Output of a DFT surrogate for known or invented materials (not first-principles results).

| formula | functional | remark | electron barrier height [eV] |
|---|---|---|---|
| film of RhSn2 on Si(001) | ML-r2SCAN with HSE06 band edges | this method failed a lab check | 0.66 |
| film of Ni2P on InAlP2(110) | ML-r2SCAN with HSE06 band edges | this method failed a lab check | 1.09 |
| film of IrGe on c-BN(110) | ML-r2SCAN with HSE06 band edges | this method failed a lab check | 2.93 |
| YCo5 on 6H-SiC(0001) | ML-r2SCAN with HSE06 band edges | this method failed a lab check | 1.10 |
| film of TiRu on SiGe(001) | ML-r2SCAN with HSE06 band edges | this method failed a lab check | 0.57 |
| film of NbNi3 on AlN(000-1) | ML-r2SCAN with HSE06 band edges | this method failed a lab check | 2.55 |
| ErS on InP(001) | ML-r2SCAN with HSE06 band edges | this method failed a lab check; 4f levels left out | 0.31 |
| Y3Si5 on AlN(10-10) | ML-r2SCAN with HSE06 band edges | this method failed a lab check | 2.32 |
| film of TiCu on 4H-SiC(000-1) | ML-r2SCAN with HSE06 band edges | this method failed a lab check | 1.04 |
| film of Cr3Ga on ZnO(000-1) | ML-r2SCAN with HSE06 band edges | this method failed a lab check | -0.06 |
| Fe on α-Ga2O3(0001) | ML-r2SCAN with HSE06 band edges | this method failed a lab check | 0.90 |
| film of CaSi on GaN(10-10) | ML-r2SCAN with HSE06 band edges | this method failed a lab check | 0.82 |
| film of ScPt on O-terminated diamond(110) | ML-r2SCAN with HSE06 band edges | this method failed a lab check | 3.75 |
| film of PtCoO2 on Ge(001) | ML-r2SCAN with HSE06 band edges | this method failed a lab check | 0.41 |
| film of PdZn on AlP(110) | ML-r2SCAN with HSE06 band edges | this method failed a lab check | 0.85 |
| film of PtSn4 on c-BN(110) | ML-r2SCAN with HSE06 band edges | this method failed a lab check | 2.28 |